Learned estimates of DFT results for real and hypothetical materials (not simulated directly)

| Crystal | Symmetry | Theory | Q_LSP (−ε′/ε″) at 633 nm |
|---|---|---|---|
| Ba2Au4In3Ga | P-4m2 | ML-r2SCAN | 0.73 |